Machine-learning estimates, not calculations

## wurtzite beryllium oxide [P63mc, no. 186], N-Re pair (N_O–Re_Be)
ML-estimated HSE06 results
remark: shallow levels aren't counted
(-1/-2) level relative to the valence band maximum: 8.08 eV

## hafnon (hafnium silicate), H-N pair (H_i–N_i)
ML-predicted HSE06 results
remark: shallow levels aren't counted
(-1/-2) level relative to the valence band maximum: 6.5 eV

## monoclinic gallium oxide, K-O pair (K_Ga–O_i)
surrogate HSE06 results
remark: shallow levels aren't counted
(-1/-2) level relative to the valence band maximum: 2.4 eV

## zinc-blende ZnSe, Li-Ni pair (Li_Zn–Ni_i)
estimated HSE06 results
remark: shallow levels aren't counted
acceptor ionization energy (0/-1): 1.47 eV

## monoclinic ordered Hf0.5Zr0.5O2 [Pc, no. 7], B-S pair (B_Hf–S_O), ordered alloy phase
ML-estimated HSE06 results
binding energy E_b (neutral defects, energy cost of separating the pair): 2.75 eV

## rhombohedral lanthanum aluminate, Ca-Mo pair (Ca_Al–Mo_La)
ML-HSE06 results
binding energy E_b (Ca_Al^{+1} + Mo_La^{+3} ⇌ (Ca_Al-Mo_La)^{+4}, energy cost of separating the pair): 0.11 eV

## cubic silicon carbide [F-43m, no. 216], O interstitial migration, 3C, 2+ charge state
surrogate HSE06 results
migration barrier: 3.36 eV

## ZnO [P63mc], In migration by the interstitial mechanism, wurtzite, charge +3
estimated r2SCAN results
migration barrier: 1.13 eV

## hexagonal lanthanum oxide [P-3m1, no. 164], Si-H pair (Si_La–H_i)
estimated HSE06 results
binding energy E_b (Si_La^{-1} + H_i^{-1} ⇌ (Si_La-H_i)^{-2}, energy cost of separating the pair): 0.56 eV

## cubic carbon [Fd-3m, no. 227], vacancy-Fe pair (V_C–Fe_i)
estimated HSE06 results
binding energy E_b (neutral defects, energy cost of separating the pair): 8.03 eV

## theta-alumina [C2/m, no. 12], Ga-Mn pair (Ga_Al–Mn_Al)
estimated HSE06 results
binding energy E_b (E_F = E_v + E_g/2, energy cost of separating the pair): -0.03 eV

## ZB indium phosphide, W-vacancy pair (W_In–V_P)
surrogate HSE06 results
binding energy E_b (n-type limit, E_F = E_c, energy cost of separating the pair): 1.25 eV